* NaAg3HfTe4 (No. 10): ML-r²SCAN+rVV10 hole effective mass 0.47 m_0
* C12H10Cu3N36O2 (No. 2): ML-r²SCAN+rVV10 hole effective mass 8.4 m_0
* Ba2HfTcO6 (Fm-3m): ML-r2SCAN hole effective mass 2.12 m_0
* In3Ag3Ge5S16 (No. 58): ML-r2SCAN hole effective mass 2.87 m_0
* Sc2Ni2AsP (No. 217): ML-r2SCAN hole effective mass 0.73 m_0
* LiAlP2S6 (No. 15): ML-r²SCAN+rVV10 hole effective mass 1.70 m_0
* LiCr(SO4)2 (No. 12): ML-r²SCAN+U hole effective mass 6.2 m_0
* CsHf3In2RhC2O15 (No. 6): ML-r2SCAN hole effective mass 10.2 m_0
* CsFeCo2F9 (No. 155): ML-r²SCAN+U hole effective mass 22.1 m_0
* La3Mg8Zr3Ta3O26 (No. 14): ML-r2SCAN hole effective mass 5.6 m_0
* Ag2SrP2Se6 (No. 194): ML-r²SCAN+rVV10 hole effective mass 0.98 m_0
* Sr3NF3 (No. 194): ML-r2SCAN hole effective mass 6.5 m_0
* LiTl2PaSe4 (No. 10): ML-r²SCAN+rVV10 hole effective mass 0.56 m_0
* FrVBr3 (No. 174): ML-r²SCAN+U+rVV10 hole effective mass 14.3 m_0
* Cs3NpH2I7Br (No. 69): ML-r²SCAN+rVV10 hole effective mass 5.6 m_0
* Bi3SbO3 (No. 199): ML-r²SCAN+rVV10 hole effective mass 0.56 m_0